These calculated values have been blurred a little, so none is exact.

Evaluating the hole barrier from the first layer into the second for InxGa1−xAs (x = 0.4375)/InxAl1−xAs (x = 0.1875) (substrate: InP(001)) with approximate HSE06 + spin-orbit coupling gives 0.4 eV.
The approximate r2SCAN prediction for the metastable transition level above valence band (0/-1) of an O-site vacancy next to Ga incorporated on the Hf sublattice (VO–GaHf) in monoclinic HZO (HfZrO4) (No. 7, compositionally ordered alloy) is 2.8 eV.
Next is migration of the Cu interstitial in corundum aluminum oxide (No. 167, +2 charge state, unpaired electrons: 1), where approximate HSE06 puts the migration barrier (in all three dimensions) at about 2.26 eV.
For a system consisting of Ga-vacancy-assisted migration of Ga-site In in zincblende gallium antimonide (No. 216, -3 charge state), the approximate HSE06 top of the highest hop in which the guest moves is 1.6 eV.
For the 2D heterostructure molybdenum diselenide/indium monoselenide, we find the approximate r2SCAN+rVV10 with HSE06 band edges electron barrier from the lower sheet into the upper to be 0.32 eV.
If you need the metastable transition level below conduction band (+3/+2) for interstitial H next to C incorporated on the O sublattice (H_i–C_O) in α-aluminum oxide (No. 167), approximate HSE06 gives 4.66 eV.
For a ML tungsten diselenide channel with a holmium oxide dielectric (remark: a learned potential made the glass; this method failed its lab check; 4f levels left out), we find the approximate r2SCAN with hybrid band edges hole barrier to be about 1.24 eV.
The approximate r2SCAN with HSE06 band edges result for the electron barrier of the germanium(111)–scandium arsenide interface (remark: this method failed its lab check) is about 0.41 eV.
